Estimates for ideal, clean interfaces

When ZrB₂(101̄1) on Ti₂N(110) is calculated with ML-predicted r2SCAN+rVV10, the interfacial work of separation is 3.97 J/m2.

We ran ML-predicted r2SCAN+rVV10 on Ni₃N(0001) on Mo₂B(001) and found that its interfacial work of separation is 5.02 J/m2.

We ran ML-predicted r2SCAN+rVV10 on YP(100) on BaMoO₄(001) (remark: this method failed a lab check: work of separation) and found that its interfacial work of separation is 1.05 J/m2.

When P-62m TaN(10-11) on I41md NbAs(001) is calculated with ML-predicted r2SCAN+rVV10, the interfacial work of separation is 3.86 J/m2.

When P4/nmm TaMoN(001) on Pm-3m VTc(110) is calculated with ML-predicted r2SCAN+rVV10, the interfacial work of separation is 3.11 J/m2.

When the SiO₂(101) (α-cristobalite type)/CuZn(110) interface is calculated with ML-predicted r2SCAN+rVV10 (remark: this method failed a lab check: a work of adhesion's change between two substrates), the interfacial work of separation is 0.29 J/m2.

We ran ML-predicted r2SCAN+rVV10 on W₅Si₃(101) on SrCaSn(100) (remark: this method failed a lab check: work of separation) and found that its interfacial work of separation is 1.96 J/m2.

We ran ML-predicted r2SCAN+rVV10 on TaSb₂(101̄) on MgBe₂N₂(101̄1) (remark: this method failed a lab check: work of separation) and found that its interfacial work of separation is 0.52 J/m2.

We ran ML-predicted r2SCAN+rVV10 on Re(0001) on PtSi(011) (MnP structure) (remark: this method has passed no lab check, and failed one on pairs that react) and found that its interfacial work of separation is 3.4 J/m2.

When ZrRu(111) on RuS₂(100) is calculated with ML-predicted r2SCAN+rVV10 (remark: this method failed a lab check: work of separation), the interfacial work of separation is 2.94 J/m2.

When Ta₂N(101̄0) on ZnGeN₂(100) is calculated with ML-predicted r2SCAN+rVV10 (remark: this method failed a lab check: work of separation), the interfacial work of separation is 3.36 J/m2.

When MgCu₂(110) on K₂Te(111) is calculated with ML-predicted r2SCAN+rVV10 (remark: this method failed a lab check: work of separation), the interfacial work of separation is 0.67 J/m2.

When TiN(100) on YIr₂(100) is calculated with ML-predicted r2SCAN+rVV10, the interfacial work of separation is 2.12 J/m2.

When the rutile-structured SnO₂(100)/Rh(111) interface is calculated with ML-predicted r2SCAN+rVV10 (remark: this method failed a lab check: a work of adhesion's change between two substrates), the interfacial work of separation is 1.68 J/m2.

We ran ML-predicted r2SCAN+rVV10 on Cmcm TiSi2(001) on P42/mnm IrO2(110) and found that its interfacial work of separation is 3.42 J/m2.

We ran ML-predicted r2SCAN+rVV10 on P4/mmm MnIr(112) on Fm-3m RbCl(110) (remark: this method failed a lab check: work of separation) and found that its interfacial work of separation is 0.69 J/m2.

We ran ML-predicted r2SCAN+rVV10 on I-42m Cu2ZnGeS4(110) on Fm-3m PbSe(100) and found that its interfacial work of separation is 0.39 J/m2.

When Au(100) on ZnTe(110) is calculated with ML-predicted r2SCAN+rVV10 (remark: this method failed a lab check: work of separation), the interfacial work of separation is 1.08 J/m2.

When TiO₂(101) (I4₁/amd) on ferroelectric orthorhombic HfO₂(210) is calculated with ML-predicted r2SCAN+rVV10, the interfacial work of separation is 1.52 J/m2.

We ran ML-predicted r2SCAN+rVV10 on Mn₂Au(001) on NdSF(001) (remark: this method failed a lab check: work of separation) and found that its interfacial work of separation is 1.58 J/m2.

We ran ML-predicted r2SCAN+rVV10 on Pm-3m LaSn3(110) on P63/mmc Zr(0001) and found that its interfacial work of separation is 2.67 J/m2.

When PtTe₂(0001) on SrPd₅(0001) is calculated with ML-predicted r2SCAN+rVV10, the interfacial work of separation is 1.95 J/m2.

We ran ML-predicted r2SCAN+rVV10 on PdHg(110) on CdF₂(111) (remark: this method failed a lab check: work of separation) and found that its interfacial work of separation is 0.5 J/m2.

When tetragonal MoO₂(100) on rhombohedral MoS₂(0001) is calculated with ML-predicted r2SCAN+rVV10 (remark: this method failed a lab check: work of separation), the interfacial work of separation is 0.27 J/m2.